Properties predicted by machine learning for possibly hypothetical materials (not first-principles results)

ML-r²SCAN+rVV10 with HSE06 band edges predicts that Cmcm CaSO₄ (100) with an I4₁md TaP (101) overlayer (remark: this method failed a lab check) has an electron injection barrier of 3.47 eV.
ML-r²SCAN+rVV10 with HSE06 band edges predicts that R3̄m CuInO₂ (011̄2) with a P2₁/c MoO₂ (100) overlayer (remark: this method failed a lab check) has an electron injection barrier of 0.34 eV.
ML-r²SCAN+rVV10 with HSE06 band edges gives P2₁/c La₂Si₂O₇ (011) with a Fm3̄m YSe (100) overlayer (remark: this method failed a lab check) an electron injection barrier of 2.02 eV.
ML-r²SCAN+rVV10 with HSE06 band edges gives I4̄2m Cu₂HgGeS₄ (110) with a P6/mmm HfB₂ (101̄1) overlayer (remark: this method failed a lab check) an electron injection barrier of 0.33 eV.
ML-r²SCAN+rVV10 with HSE06 band edges gives Cmcm YGe3(010) on R-3m GeSb2Te4(0001) (remark: this method failed a lab check) an electron injection barrier of -0.22 eV.
ML-r²SCAN+rVV10 with HSE06 band edges gives Ccce AuSn4(001) on Pmc21 AlGaN2(100) [wurtzite (11-20)] (remark: this method failed a lab check) an electron injection barrier of 1.88 eV.
ML-r²SCAN+rVV10 with HSE06 band edges predicts that Pm3̄m CsBr (110) with a Pmmn TaNi₃ (001) overlayer (remark: this method failed a lab check) has an electron injection barrier of 1.95 eV.
ML-r²SCAN+rVV10 with HSE06 band edges gives Ia3̄ Dy₂O₃ (110) with a Fd3̄m Bi₂Ir₂O₇ (100) overlayer (remark: this method failed a lab check; 4f levels left out) an electron injection barrier of 2.75 eV.
ML-r²SCAN+rVV10 with HSE06 band edges predicts that Immm Li₂PdO₂ (001) with an Im3̄m Mo (110) overlayer (remark: this method failed a lab check) has an electron injection barrier of 1.12 eV.
ML-r²SCAN+rVV10 with HSE06 band edges gives Fm3̄m GeTe (100) with a Fm3̄m Au (111) overlayer (remark: this method failed a lab check) an electron injection barrier of 0.40 eV.
ML-r²SCAN+rVV10 with HSE06 band edges gives C2/m BiSe₂ (100) with a P4/nmm ZrS (001) overlayer (remark: this method failed a lab check) an electron injection barrier of 0.19 eV.
ML-r²SCAN+rVV10 with HSE06 band edges predicts that Pm3̄m SrTiO₃ (100) with a Fm3̄m Ag (100) overlayer (remark: this method failed a lab check) has an electron injection barrier of 0.20 eV.
ML-r²SCAN+rVV10 with HSE06 band edges predicts that Fm-3m Ag(111) on P-3m1 BaMg2As2(0001) (remark: this method failed a lab check) has an electron injection barrier of 0.58 eV.
ML-r²SCAN+rVV10 with HSE06 band edges predicts that I4/mcm Ta5Si3(211) on P-3m1 SnS2(0001) (remark: this method failed a lab check) has an electron injection barrier of 0.68 eV.
ML-r²SCAN+rVV10 with HSE06 band edges predicts that P-31c Ti6O(0001) on R-3m YOF(0001) (remark: this method failed a lab check) has an electron injection barrier of 1.74 eV.
ML-r²SCAN+rVV10 with HSE06 band edges predicts that R3̄c AlF₃ (011̄2) with a P4/mcc NbTe₄ (100) overlayer (remark: this method failed a lab check) has an electron injection barrier of 2.49 eV.
ML-r²SCAN+rVV10 with HSE06 band edges predicts that Im-3m Ta(110) on P2/c NiWO4(120) (remark: this method failed a lab check) has an electron injection barrier of 0.61 eV.
ML-r²SCAN+rVV10 with HSE06 band edges gives Fm3̄m CaF₂ (110) with a Pnma NiGe (001) overlayer (remark: this method failed a lab check) an electron injection barrier of 3.56 eV.
ML-r²SCAN+rVV10 with HSE06 band edges gives P3̄m1 Ho₂O₂Se (0001) with an Im3̄m Nb (110) overlayer (remark: this method failed a lab check; 4f levels left out) an electron injection barrier of 0.86 eV.
ML-r²SCAN+rVV10 with HSE06 band edges predicts that Immm Li₂PdO₂ (011) with a Fd3̄m YIr₂ (111) overlayer (remark: this method failed a lab check) has an electron injection barrier of 0.99 eV.
ML-r²SCAN+rVV10 with HSE06 band edges predicts that Fm-3m TiC(100) on Pnma LaInO3(110) (remark: this method failed a lab check) has an electron injection barrier of 1.66 eV.
ML-r²SCAN+rVV10 with HSE06 band edges predicts that I4₁/a BaWO₄ (001) with an Im3̄m Fe (110) overlayer (remark: this method failed a lab check) has an electron injection barrier of 1.56 eV.
ML-r²SCAN+rVV10 with HSE06 band edges gives P3̄m1 MgBr₂ (0001) with a Pbcn FeAl₃Si₂ (001) overlayer (remark: this method failed a lab check) an electron injection barrier of 1.40 eV.
ML-r²SCAN+rVV10 with HSE06 band edges predicts that Pm-3m ScPt(110) on P21/c LaTaO4(100) (remark: this method failed a lab check) has an electron injection barrier of 0.41 eV.
ML-r²SCAN+rVV10 with HSE06 band edges gives P2₁/m TiS₃ (101̄) with a R3̄ Mo₃Te₄ (101̄1) overlayer (remark: this method failed a lab check) an electron injection barrier of 0.51 eV.
ML-r²SCAN+rVV10 with HSE06 band edges predicts that P4/nmm SnO (001) with a Pm3̄m ThTe (111) overlayer (remark: this method failed a lab check) has an electron injection barrier of -0.21 eV.
ML-r²SCAN+rVV10 with HSE06 band edges predicts that P1̄ HfZrO₄ (001) [baddeleyite (001)] with a Pm3̄m TiRu (110) overlayer (remark: this method failed a lab check) has an electron injection barrier of 1.20 eV.
ML-r²SCAN+rVV10 with HSE06 band edges predicts that Fd3̄m Si (111) with a P6̄m2 NbN (101̄0) overlayer (remark: this method failed a lab check) has an electron injection barrier of 0.39 eV.
ML-r²SCAN+rVV10 with HSE06 band edges predicts that Fm3̄m CaS (100) with a P4/mmm TiAl (101) overlayer, fit 2 (remark: this method failed a lab check) has an electron injection barrier of 0.56 eV.
ML-r²SCAN+rVV10 with HSE06 band edges predicts that P3̄m1 Sm₂O₂Se (011̄1) with a P6₄22 TaSi₂ (0001) overlayer (remark: this method failed a lab check; 4f levels left out) has an electron injection barrier of 0.98 eV.
ML-r²SCAN+rVV10 with HSE06 band edges gives P2₁/m In₆S₇ (100) with a Pm3̄m VRh₃ (100) overlayer (remark: this method failed a lab check) an electron injection barrier of 0.16 eV.
ML-r²SCAN+rVV10 with HSE06 band edges gives I4̄2m Ag₂BaGeS₄ (001) with an Im3̄m Fe (110) overlayer (remark: this method failed a lab check) an electron injection barrier of 0.91 eV.